Estimates for ideal, clean interfaces

We ran estimated r2SCAN+rVV10 on the TaNi2(110)/cubic ZnS(100) interface (remark: this method failed a lab check: work of separation) and found that its work of separation is 2.36 J/m².

When the Al(111)/CaP(10-10) interface is calculated with estimated r2SCAN+rVV10 (remark: this method failed a lab check: work of separation), the work of separation is 1.27 J/m².

When C2/m Ni3Sn4(001) on Pm-3m ErMg(100) is calculated with estimated r2SCAN+rVV10, the work of separation is 2.77 J/m².

We ran estimated r2SCAN+rVV10 on the Ta5B6(010)/Ba2PbO4(001) interface (remark: this method failed a lab check: work of separation) and found that its work of separation is 1.53 J/m².

We ran estimated r2SCAN+rVV10 on P-3m1 PtTe2(0001) on I-42m Ag2BaGeS4(100) (remark: this method failed a lab check: work of separation) and found that its work of separation is 0.35 J/m².

When the PtCoO2(01-12)/ZnCN2(110) interface is calculated with estimated r2SCAN+rVV10 (remark: this method failed a lab check: work of separation), the work of separation is 1.24 J/m².

We ran estimated r2SCAN+rVV10 on the HfB2(0001)/Nb4O5(100) interface and found that its work of separation is 3.99 J/m².

We ran estimated r2SCAN+rVV10 on the Nb5N6(10-12)/Fe2B(101) interface and found that its work of separation is 3.3 J/m².